Estimates, from a fitted model

Columns: ML-estimated refractive index; ML-estimated enthalpy of formation from the elements [eV/atom]; ML-estimated heat conductivity [W/(m K)]; ML-estimated atomic volume [Å³]
Na2Mn2Cr3O12: 2.20, -1.9, 2.84, 13.20
Ba3Li4Ge2N6: 2.32, -0.73, 2.64, 14.45
Y2Co(SO4)2(AsO3)2: 1.71, -2.1, 2.56, 13.05
HgGe2N2: 2.62, 0.01, 8.2, 16.51
SrZrSi3Te9: 3.27, -0.59, 0.58, 32.0
InH2PdO2F3: 1.73, -1.7, 2.89, 11.34
CuH2: 2.44, 0.13, 5.9, 7.43
Mn5V2Bi2SeO15: 2.12, -1.9, 1.50, 13.61
Ca2SrS6C2F2: 1.98, -1.7, 1.12, 20.2
Rb3Mn2Al3Sn2F24: 1.40, -3.3, 1.67, 14.18
SrCo0.75Zn0.25F5: 1.53, -3.1, 1.50, 12.99
BeAlGeO4(OCl): 1.67, -2.4, 5.4, 12.95
ordered Na0.5Cs0.5YbF4: 1.42, -3.9, 1.84, 15.60
Ag6Sr2C4SO16: 1.79, -1.5, 0.80, 13.17
Lu2MoO6: 2.13, -3.1, 3.05, 12.31
Ho2O2(SeO4): 1.88, -2.7, 3.54, 12.48
Br2O7: 1.77, 0.10, 3.15, 15.34
Ti0.37Pr0.63O1.893: 2.32, -3.5, 2.53, 12.54
Cs(NH3)Br: 1.62, -0.8, 0.87, 19.22
tetragonal Bi0.62Sb1.38YO4I (No. 123): 2.53, -2.0, 1.34, 17.96
Al0.68Ga0.32N: 2.16, -1.4, 30.2, 10.76
Al0.47Sc0.53N: 2.50, -1.8, 13.5, 10.84
HClO4: 1.49, -0.26, 2.03, 12.62
MgH6Pb4S2O14: 1.88, -1.4, 1.04, 12.02
cubic Ba(AsO3)2 (No. 205): 1.76, -2.0, 4.16, 14.06
BeScSiO4(OH): 1.75, -3.0, 5.3, 9.61
NaSi2H2NO7: 1.50, -1.9, 1.75, 11.41
Sr2(SeO3)F2: 1.65, -2.9, 1.58, 15.55
NaNd6Sn6ClO25: 1.98, -2.7, 2.42, 13.37